Estimates, from a fitted model

For each compound: ML-estimated Debye characteristic temperature [K]; ML-estimated bulk modulus [gigapascals]
GeTiHf 346, 132
Pt3Zn2B 267, 208
Si4MnP4 (P1) 556, 95
BaCo0.6Mn1.4Bi2 (#139) 169, 40.7
P2PdY (#129) 354, 116
Rh2SnC 304, 174
SrAg0.97Cu0.03As 233, 54
B4NdMn4 576, 163